ML-r²SCAN+rVV10 gives glassy ZrHfMgSrON (16.2 at.% Zr, 13.7 at.% Hf, 3.6 at.% Mg, 2.5 at.% Sr, 60.1 at.% O and 3.8 at.% N) (remark: a learned potential made the glass) a formation energy relative to the pure elements of -3.49 eV per atom.
ML-r²SCAN+rVV10 predicts that glassy lutetium silicon oxide (Lu0.88Si0.12O1.56) (remark: a learned potential made the glass) has a formation energy relative to the pure elements of -3.63 eV per atom.
ML-r²SCAN+rVV10 gives glassy Te-Si-In-Se (26 at.% Si, 12 at.% In and 9 at.% Se, balance Te) (remark: a learned potential made the glass) a formation energy relative to the pure elements of -0.10 eV per atom.
ML-r²SCAN+rVV10 gives glassy hafnium titanium niobium oxide (Hf0.51Ti0.44Nb0.05O2.025) (remark: a learned potential made the glass) a formation energy relative to the pure elements of -3.50 eV per atom.